Calculated results with some random noise added

BN (F-43m), Cu migration by the interstitial mechanism, zinc-blende, charge +1 by approximate DFT (r2SCAN) => migration barrier (in all three dimensions) 0.42 eV
β-Ga2O3 (C2/m), Ca on Ga's site next to a vacancy of O by approximate hybrid DFT (HSE06) => transition level above valence band (+3/+2) 0.26 eV
bixbyite In2O3 (Ia-3), Sn on In's site next to Zn on In's site by approximate hybrid DFT (HSE06) => binding energy (positive if they attract) (Sn_In(+1) + Zn_In(0) → Sn_In–Zn_In(+1)) 0.2 eV
HfO2 (Pca21), B migration by the interstitial mechanism, polar orthorhombic, charge +3 by approximate DFT (r2SCAN) => migration barrier (along [0 0 1]) 1.1 eV